amorphous Mg89Zn11 oxide | ML-r2SCAN with HSE06's shift (remark: a learned potential made the glass; this method failed a lab check) | estimated Tauc gap: 3.7 eV
glassy SiO2-SrO-CaO (molar ratio 69:23:8) | ML-r2SCAN with HSE06's shift (remark: a learned potential made the glass; this method failed a lab check) | estimated Tauc gap: 6.4 eV
amorphous Sb6Se59Te35 | ML-r2SCAN with HSE06's shift (remark: a learned potential made the glass; this method failed a lab check) | estimated Tauc gap: 0.8 eV
amorphous Co69Si31 oxide | ML-r2SCAN with HSE06's shift (remark: a learned potential made the glass; this method failed a lab check) | estimated Tauc gap: 4.0 eV
glassy SiO2-Ta2O5 (molar ratio 87:13) | ML-r2SCAN with HSE06's shift (remark: a learned potential made the glass; this method failed a lab check) | estimated Tauc gap: 5.5 eV
glassy Si0.7B0.17Ca0.13O1.11N0.45 | ML-r2SCAN with HSE06's shift (remark: a learned potential made the glass; this method failed a lab check) | estimated Tauc gap: 5.5 eV
glassy Mg0.79Hf0.21O0.74N0.32 | ML-r2SCAN with HSE06's shift (remark: a learned potential made the glass; this method failed a lab check) | estimated Tauc gap: 3.6 eV
glassy Al0.39Hf0.33Zr0.28O1.36N0.3 | ML-r2SCAN with HSE06's shift (remark: a learned potential made the glass; this method failed a lab check) | estimated Tauc gap: 4.1 eV